Machine-learning estimates for real and hypothetical materials (not simulated directly).

When the (331) SrY6HfN8 surface (No. 225) is calculated with ML-r2SCAN+D4, the ionization potential (IP) is 3.01 eV.
We ran ML-r2SCAN with HSE06's shift on amorphous barium aluminum tantalum silicon oxide (Ba0.38Al0.33Ta0.18Si0.11O1.545) (remark: a learned potential made the glass; this method failed a lab check) and found that its predicted E_Tauc is 5.45 eV.